In14BiSb(015) surface (Amm2, no. 38) | ML-r2SCAN+D4 | work function: 4.0 eV
UHfC2 (Cmce, no. 64), Hf hopping between interstitial positions, path: the easiest | ML-r2SCAN on a learned potential's paths | migration energy: 1.0 eV
VCoSi/Ga2AsSb (110) Schottky junction | ML-r2SCAN with HSE06 band edges (remark: this method failed a lab check) | n-type SBH: 0.1 eV
TiO2 (Pbcn, no. 60), substitutional F on the O site | ML-r2SCAN with HSE06 band edges (remark: further charges may be stable) | (0/+1) thermodynamic transition level above the valence band edge: 3.7 eV
Cd3O2S (Cc, no. 9), O monovacancy | ML-DD-RSH-CAM (remark: further charges may be stable) | (0/+1) thermodynamic transition level above the valence band edge: 1.4 eV
Rb2YBiS4 (P2/m), at 300 K | ML-r2SCAN+rVV10 | phonon thermal conductivity of the isotopically pure crystal: 2.1 W m⁻¹ K⁻¹
HfRu on AlAs(001) | ML-r2SCAN | interface energy: 1.3 J m-2
TeVO4 (P21/c) | ML-r2SCAN | E_f: -1.8 eV/atom
Amm2 barium titanate (100)/R-3m RbPrSe2 (10-14) interface | ML-r2SCAN+rVV10 with HSE06 band edges (remark: 4f levels left out) | VBO (BaTiO3 − RbPrSe2): -2.4 eV
HfGe/gallium nitride (10-10) Schottky junction | ML-r2SCAN with HSE06 band edges (remark: this method failed a lab check) | n-type SBH: 0.6 eV
AlNbO4(201) surface (C2/m, no. 12) | ML-r2SCAN+U+rVV10 | ionization energy: 7.1 eV
C14H13N5O5S (P-1) | ML-r2SCAN+rVV10 | E_f: -0.2 eV/atom
I41/amd tungsten monoboride (001) on a P63mc gallium nitride (11-20) substrate | ML-r2SCAN+rVV10 with HSE06 band edges (remark: this method failed a lab check) | n-type SBH: 0.9 eV
CrFeP2 (Pmc21, no. 26), neutral P monovacancy, P-rich | ML-r2SCAN | defect formation enthalpy ΔH_f: 2.4 eV
BaZn2Al3As2N3 (P321), neutral N vacancy, N-rich | ML-r2SCAN | defect formation enthalpy ΔH_f: 5.0 eV
In3Ga5Ag4Sn (C2/m, no. 12) | ML-r2SCAN | unscreened plasma frequency: 6.1 eV
amorphous 31.6Al2O3·42.6SiO2·15.4Y2O3·10.3TiO2 | ML-r2SCAN+rVV10 (remark: a learned potential made the glass) | density (d): 3.4 g cm⁻³
CsAl(SO4)2 (P-3m1, no. 164) | ML-r2SCAN | estimated band gap: 6.4 eV
Y5Cu6O16 (Imm2, no. 44) | ML-HSE06, on the structure from r2SCAN | high-frequency dielectric constant (HSE06): 6.2
amorphous B53C17N10H20 (at.%, 2.634 g/cm3) | ML-r2SCAN (remark: a learned potential made the glass) | static dielectric constant ε_0: 11
interface between ruthenium aluminide (110) and O-ended delafossite-type PdCoO2 (0001) | ML-r2SCAN+rVV10 (remark: this method failed a lab check) | W_sep: 3.5 J m-2
KTlH2Cl4 (I422) | ML-r2SCAN | high-frequency dielectric constant: 3.1
CaScGa(112) surface (P4/nmm, no. 129) | ML-r2SCAN | work function: 3.1 eV
Pt (P63/mmc, no. 194), dilute Se solute | ML-r2SCAN | E_sol relative to the pure solute element: 1.2 eV
In0.5Ga0.5P/Al0.5625Ga0.4375As0.625P0.375 on AlAs0.4375Sb0.5625(001) | ML-HSE06 with spin–orbit coupling (remark: this method failed a lab check) | CBO (Al0.5625Ga0.4375As0.625P0.375 − In0.5Ga0.5P): 0.1 eV
C22H14O (P-1) | ML-HSE06 | estimated band gap: 2.7 eV
BaCr2 (I41/amd, no. 141) | ML-r2SCAN | modulus of elasticity in shear: 15 GPa
Sr4Ag2Ge3O9(001) surface (C2, no. 5) | ML-r2SCAN | ionization energy: 4.1 eV
crystalline W3MoN4 on amorphous Al2O3 with 2 O/nm² between them | ML-r2SCAN (remark: a learned potential made the glass; this method failed a lab check) | Φ_m,eff: 4.9 eV
MgZn2Br6·6H2O (Immm) | ML-HSE06 | estimated band gap: 5.0 eV
Pm-3m LuPd (100) on a Fm-3m chromium nitride (100) substrate | ML-r2SCAN+rVV10 with HSE06 band edges (remark: this method failed a lab check) | n-type SBH: 0.4 eV
IrIn31Sb32 (P-43m, no. 215) | ML-r2SCAN | estimated band gap: 0.0 eV